At the ML-r²SCAN+U level, AgC<sub>2</sub>Te (space group P-1, No. 2) shows a zero-point energy of 81 meV per atom.
At the ML-r2SCAN level, Ti<sub>2</sub>Al (space group P6<sub>3</sub>/mmc, No. 194) shows a zero-point energy of 43 meV per atom.
According to ML-r2SCAN, Al<sub>4</sub>TiO<sub>8</sub> (space group C2/m, No. 12) has a zero-point energy of 89 meV per atom.
At the ML-r²SCAN+rVV10 level, Li<sub>2</sub>HfCl<sub>6</sub> (space group Fm-3m, No. 225) shows a zero-point energy of 33 meV per atom.